Estimates only: a machine-learned model predicted what each named method would give, and no value below is a calculation or measurement. Some random noise has been added.

As for Al_i-B_Si in Si, the Eb for neutral defects (positive if bound) with ML-predicted HSE06 comes out at 1.6 eV.
At the ML-predicted HSE06 level, the defect-pair binding energy for nickel substituting for W in the first coordination shell of hafnium substituting for W in WS2 monolayer (remark: all defects neutral) is 0.8 eV.
[ML-predicted r2SCAN] The dopant segregation energy (positive if the dopant prefers the semiconductor interior to every interface site) for the alpha-FeSi2 (tetragonal)/SiGe (001) heterointerface hosting carbon at a site normally held by Si (remark: an idealized interface) is 0.49 eV.
Within ML-predicted r2SCAN, the interfacial segregation energy (energy at the preferred interface site, taking the semiconductor interior as zero) for germanium on a host lattice site in the interfacial region of Pd2Ge/Si (111) (remark: an idealized interface) comes to -0.4 eV.
The ML-predicted r2SCAN relaxed work of separation for Nb (110)/YB-ended YB2 (11-21) with 5.2e14 carbon atoms per square centimetre between film and substrate (remark: not checked against measurements) is 2.9 J m-2.
If you need the relaxed separation work (lower of the values for leaving the impurity on the film or on the substrate) for a layer of Cd (0001) on a substrate of TiO2-ended BaTiO3 (001) with boron at 10.5 atoms per nm² sandwiched between them (remark: this method failed a lab check: a work of adhesion's change between two substrates), ML-predicted r2SCAN+rVV10 gives about 1.5 J m-2.
In this work, the relaxed film-substrate work of separation for Bi (0001) on MgB-ended MgB2 (10-14) with nitrogen impurities at 7.8e14 cm⁻² between them (remark: not checked against measurements) at the ML-predicted r2SCAN level is about 0.3 J m-2.
If you need the segregation energy for the sulfur interstitial in the interfacial region of CoSi (FeSi type)/Si (110) (remark: an idealized interface), ML-predicted r2SCAN gives -1.9 eV.
The ML-predicted HSE06 result for the association energy for neutral defects (isolated defects minus complex) of the arsenic–carbon complex (As_N–C_N) in c-BN is 1.7 eV.
We report the ML-predicted r2SCAN bulk-to-interface transfer energy (dopant energy at the best interface site minus that in the semiconductor) for the Cu_i defect at the interface between Ni and Si (001) (remark: an idealized interface) as -2.1 eV.
